# Machine-learning estimates (not simulated directly)

melt-quenched amorphous Zr20B6.7Si6.7Sr1.8O65; ML-r²SCAN+rVV10 (remark: a learned potential made the glass); Young's modulus: 99 GPa
Re2SiGe2Br10N (P21); ML-r²SCAN+rVV10; estimated band gap: 1.23 eV